Machine-learning estimates, not calculations

Crystal; Functional; Remark; Result
Ni(111) (Fm-3m)/Ca3AsN(110) (Pnma); ML-estimated r2SCAN+rVV10; this method failed a lab check: work of separation; separation work 1.54 J/m^2
NbAs(001) (I41md)/BaS3(100) (P-421m); ML-estimated r2SCAN+rVV10; this method failed a lab check: work of separation; separation work 3.14 J/m^2
Al3Sc(111) on TaN-ended Ta2N(11−21) (ε-Fe2N structure); ML-estimated r2SCAN+rVV10; this method has passed no lab check, and failed one on pairs that react; ideal work of separation (W_sep) 3.07 J/m^2
Fm-3m YP(100) on Pm-3m BaNbO3(110); ML-estimated r2SCAN+rVV10; -; separation work 1.12 J/m^2
P42/mnm V8N(110) on Cmcm ZrGe2(010); ML-estimated r2SCAN+rVV10; -; separation work 4.2 J/m^2
Mo(110) (Im-3m)/Ta3S2(010) (Aem2); ML-estimated r2SCAN+rVV10; -; separation work 2.12 J/m^2
W5Si3(100) (I4/mcm)/BaNb7O9(001) (P4/mmm); ML-estimated r2SCAN+rVV10; -; separation work 1.65 J/m^2
Ag2F(10-10) (P-3m1)/V3B2(100) (P4/mbm); ML-estimated r2SCAN+rVV10; -; separation work 3.93 J/m^2
P63/mmc Ti2AlC(0001) on Pnma GdScO3(100); ML-estimated r2SCAN+rVV10; this method failed a lab check: work of separation; separation work 2.73 J/m^2
BaNb7O9(001) (P4/mmm)/PbTiO3(210) (P4mm); ML-estimated r2SCAN+rVV10; this method failed a lab check: work of separation; separation work 1.6 J/m^2
Pm-3m LaMg(110) on I4/mcm V5Si3(100); ML-estimated r2SCAN+rVV10; -; separation work 2.79 J/m^2
HgIn(10-14) (R-3m)/HfIr3(111) (Pm-3m); ML-estimated r2SCAN+rVV10; -; separation work 2.66 J/m^2
Ce(001)/TaN(001) (rock salt type); ML-estimated r2SCAN+rVV10; this method has passed no lab check, and failed one on pairs that react; ideal work of separation (W_sep) 2.19 J/m^2
Pm-3m NdZn(110) on P63/mmc Mo2GaC(10-12); ML-estimated r2SCAN+rVV10; -; separation work 2.85 J/m^2
CdSe(110) (F-43m)/KCl(100) (Fm-3m); ML-estimated r2SCAN+rVV10; -; separation work 0.21 J/m^2
Pm-3m ZrRu(100) on Cmcm ScGe(111); ML-estimated r2SCAN+rVV10; -; separation work 3.67 J/m^2
Pd(100) (Fm-3m)/V2B3(010) (Cmcm); ML-estimated r2SCAN+rVV10; -; separation work 4.79 J/m^2
Mo(110) (Im-3m)/SrBi2O4(100) (C2/m); ML-estimated r2SCAN+rVV10; this method failed a lab check: work of separation; separation work 1.22 J/m^2
CuAl2(110) (I4/mcm)/Rb2O(111) (Fm-3m); ML-estimated r2SCAN+rVV10; this method failed a lab check: work of separation; separation work 1.41 J/m^2
MgB2(10-11) (P6/mmm)/SnTe(110) (Fm-3m); ML-estimated r2SCAN+rVV10; this method failed a lab check: work of separation; separation work 1.23 J/m^2
Zr2InN(0001) (P63/mmc)/CaO(100) (Fm-3m); ML-estimated r2SCAN+rVV10; this method failed a lab check: work of separation; separation work 0.86 J/m^2
Im-3m Cr(110) on R-3m RbHoSe2(0001); ML-estimated r2SCAN+rVV10; this method failed a lab check: work of separation; separation work 0.33 J/m^2
Ag2ZnSiS4(010) (Pc)/SrIn2O4(101) (Pnma); ML-estimated r2SCAN+rVV10; -; separation work 0.55 J/m^2
SrNbO3(100) (Pnma)/InGaAs2(112) (P-4m2) [zincblende (110)]; ML-estimated r2SCAN+rVV10; this method failed a lab check: work of separation; separation work 1.4 J/m^2
W(100) (Im-3m)/Co(10-11) (P63/mmc); ML-estimated r2SCAN+rVV10; -; separation work 4.96 J/m^2
Pt3Sn(111) on V2C(110) (ζ-Fe2N structure); ML-estimated r2SCAN+rVV10; this method has passed no lab check, and failed one on pairs that react; ideal work of separation (W_sep) 3.96 J/m^2
MoS2(0001) (R3m)/Sb2TeSe2(0001) (R3m); ML-estimated r2SCAN+rVV10; -; separation work 0.3 J/m^2
NbAs(001) (I41md)/ScAs(100) (Fm-3m); ML-estimated r2SCAN+rVV10; -; separation work 2.77 J/m^2
MnPt(001) (P4/mmm)/FeP2(010) (Pnnm); ML-estimated r2SCAN+rVV10; this method failed a lab check: work of separation; separation work 2.93 J/m^2
Al(111) (Fm-3m)/V2AlC(0001) (P63/mmc); ML-estimated r2SCAN+rVV10; -; separation work 4.8 J/m^2
I4/mcm Ir3Si(110) on P63/mmc NiAs(10-11); ML-estimated r2SCAN+rVV10; -; separation work 3.76 J/m^2
I4/mmm Hf3Te2(001) on P63/mmc Tm(0001); ML-estimated r2SCAN+rVV10; -; separation work 1.68 J/m^2